At the ML-r2SCAN with hybrid band edges level, amorphous Si0.9Hf0.1O2 on InAs (remark: a learned potential made the glass; this method failed a lab check) shows a conduction-band offset (insulator minus the semiconductor) of 5.11 eV. According to ML-r2SCAN with hybrid band edges, the 4H-SiC/a-Ba0.8La0.2O1.1 interface (remark: a learned potential made the glass; this method failed a lab check) has a conduction-band offset (insulator minus the semiconductor) of -0.49 eV. According to ML-r2SCAN with hybrid band edges, amorphous Pr0.9Sc0.1O1.5 on 4H-SiC (remark: a learned potential made the glass; this method failed a lab check; 4f levels left out) has a conduction-band offset (insulator minus the semiconductor) of -0.13 eV. At the ML-r2SCAN with hybrid band edges level, amorphous Zr0.9Sm0.1O1.95 on InP (remark: a learned potential made the glass; this method failed a lab check; 4f levels left out) shows a conduction-band offset (insulator minus the semiconductor) of 2.13 eV. According to ML-r2SCAN with hybrid band edges, the 4H-SiC/a-Hf0.8Mg0.2O1.1N0.47 interface (remark: a learned potential made the glass; this method failed a lab check) has a conduction-band offset (insulator minus the semiconductor) of 0.22 eV. At the ML-r2SCAN with hybrid band edges level, the Si/a-Si0.8Ti0.2O2 interface (remark: a learned potential made the glass; this method failed a lab check) shows a conduction-band offset (insulator minus the semiconductor) of 1.71 eV. At the ML-r2SCAN with hybrid band edges level, the GaN/a-Zn0.9Si0.1O1.1 interface (remark: a learned potential made the glass; this method failed a lab check) shows a conduction-band offset (insulator minus the semiconductor) of -0.13 eV. At the ML-r2SCAN with hybrid band edges level, amorphous Nb1O1.82N0.45 on 4H-SiC (remark: a learned potential made the glass; this method failed a lab check) shows a conduction-band offset (insulator minus the semiconductor) of -0.60 eV. According to ML-r2SCAN with hybrid band edges, the GaN/a-Nb2Ti2O9 interface (remark: a learned potential made the glass; this method failed a lab check) has a conduction-band offset (insulator minus the semiconductor) of 0.71 eV. At the ML-r2SCAN with hybrid band edges level, amorphous Lu0.7Sr0.3O1.35 on GaN (remark: a learned potential made the glass; this method failed a lab check) shows a conduction-band offset (insulator minus the semiconductor) of 1.45 eV. At the ML-r2SCAN with hybrid band edges level, the Ge/a-Hf0.7Ti0.3O2 interface (remark: a learned potential made the glass; this method failed a lab check) shows a conduction-band offset (insulator minus the semiconductor) of 1.96 eV. According to ML-r2SCAN with hybrid band edges, the Ga2AsSb/a-La0.9Sr0.1O1.45 interface (remark: a learned potential made the glass; this method failed a lab check) has a conduction-band offset (insulator minus the semiconductor) of 2.38 eV. According to ML-r2SCAN with hybrid band edges, the 4H-SiC/a-Zr0.8B0.2O1.63N0.18 interface (remark: a learned potential made the glass; this method failed a lab check) has a conduction-band offset (insulator minus the semiconductor) of 0.29 eV. At the ML-r2SCAN with hybrid band edges level, amorphous Ta2Mg2O7 on 4H-SiC (remark: a learned potential made the glass; this method failed a lab check) shows a conduction-band offset (insulator minus the semiconductor) of 0.56 eV. At the ML-r2SCAN with hybrid band edges level, the single-layer WSe2/a-B0.9Nb0.1O1.6 interface (remark: a learned potential made the glass; this method failed a lab check) shows a conduction-band offset (insulator minus the semiconductor) of 1.23 eV. According to ML-r2SCAN with hybrid band edges, the GaN/a-Lu2Si2O7 interface (remark: a learned potential made the glass; this method failed a lab check) has a conduction-band offset (insulator minus the semiconductor) of 2.78 eV. At the ML-r2SCAN with hybrid band edges level, amorphous Ta0.8La0.2O2.3 on GaN (remark: a learned potential made the glass; this method failed a lab check) shows a conduction-band offset (insulator minus the semiconductor) of 1.47 eV. According to ML-r2SCAN with hybrid band edges, the GaN/a-Ti0.8Si0.2O1.2 interface (remark: a learned potential made the glass; this method failed a lab check) has a conduction-band offset (insulator minus the semiconductor) of 1.01 eV. At the ML-r2SCAN with hybrid band edges level, amorphous Tm0.6Nb0.4O1.9 on 4H-SiC (remark: a learned potential made the glass; this method failed a lab check; 4f levels left out) shows a conduction-band offset (insulator minus the semiconductor) of -0.16 eV. At the ML-r2SCAN with hybrid band edges level, the InGaAs2/a-Al0.5P0.5O1.22N0.52 interface (remark: a learned potential made the glass; this method failed a lab check) shows a conduction-band offset (insulator minus the semiconductor) of 4.00 eV. According to ML-r2SCAN with hybrid band edges, the Si/a-Sc0.9Si0.1O1.55 interface (remark: a learned potential made the glass; this method failed a lab check) has a conduction-band offset (insulator minus the semiconductor) of 1.67 eV. According to ML-r2SCAN with hybrid band edges, amorphous Ti0.8La0.2O1.9 on InP (remark: a learned potential made the glass; this method failed a lab check) has a conduction-band offset (insulator minus the semiconductor) of 1.48 eV. According to ML-r2SCAN with hybrid band edges, the InAlAs2/a-Si2Ta2O9 interface (remark: a learned potential made the glass; this method failed a lab check) has a conduction-band offset (insulator minus the semiconductor) of 1.32 eV. At the ML-r2SCAN with hybrid band edges level, the GaN/a-Ti0.9Lu0.1O1.95 interface (remark: a learned potential made the glass; this method failed a lab check) shows a conduction-band offset (insulator minus the semiconductor) of 0.64 eV. At the ML-r2SCAN with hybrid band edges level, the Ga2AsP/a-Ga2O3 interface (remark: a learned potential made the glass; this method failed a lab check) shows a conduction-band offset (insulator minus the semiconductor) of -0.51 eV. According to ML-r2SCAN with hybrid band edges, the Ga2AsSb/a-Ho0.7Ga0.3O1.5 interface (remark: a learned potential made the glass; this method failed a lab check; 4f levels left out) has a conduction-band offset (insulator minus the semiconductor) of 1.87 eV. According to ML-r2SCAN with hybrid band edges, the Si/a-InPO4 interface (remark: a learned potential made the glass; this method failed a lab check) has a conduction-band offset (insulator minus the semiconductor) of 0.65 eV. At the ML-r2SCAN with hybrid band edges level, the GaP/a-La0.6Hf0.4O1.7 interface (remark: a learned potential made the glass; this method failed a lab check) shows a conduction-band offset (insulator minus the semiconductor) of 1.45 eV. At the ML-r2SCAN with hybrid band edges level, the 4H-SiC/a-Al0.9B0.1N interface (remark: a learned potential made the glass; this method failed a lab check) shows a conduction-band offset (insulator minus the semiconductor) of 0.43 eV. At the ML-r2SCAN with hybrid band edges level, the InAlAs2/a-CaO interface (remark: a learned potential made the glass; this method failed a lab check) shows a conduction-band offset (insulator minus the semiconductor) of 1.25 eV. According to ML-r2SCAN with hybrid band edges, the Ga2AsP/a-Ga0.6Hf0.4O1.4 interface (remark: a learned potential made the glass; this method failed a lab check) has a conduction-band offset (insulator minus the semiconductor) of 0.47 eV. According to ML-r2SCAN with hybrid band edges, the InGaAs2/a-Y0.9Ga0.1O1.5 interface (remark: a learned potential made the glass; this method failed a lab check) has a conduction-band offset (insulator minus the semiconductor) of 2.47 eV.